Compound & Space group & Case & Theory & Result \\
\hline
As2 Mg1 Pt4 S16 Sn2 & C2/m, monoclinic & temperature: 300 & ML-DFT-r2SCAN & direction-averaged phonon thermal conductivity of the isotopically pure crystal at room temperature from the Boltzmann transport equation with r2SCAN 8.3 W/m·K \\
Tl2PtO2 & Immm & temperature: 300 & ML-DFT-r2SCAN & direction-averaged phonon thermal conductivity of the isotopically pure crystal at room temperature from the Boltzmann transport equation with r2SCAN 2.34 W/m·K \\
Br2 I3 Pt1 Re1 & R-3, rhombohedral & - & ML-r2SCAN+rVV10 & direction-averaged phonon thermal conductivity of the isotopically pure crystal at room temperature from the Boltzmann transport equation with r2SCAN 0.65 W/m·K \\
Cr1 Na1 O8 P2 Sr1 & P-1, triclinic & T = 300 K & ML-r2SCAN+U & lattice thermal conductivity without isotope scattering 2.11 W/m·K \\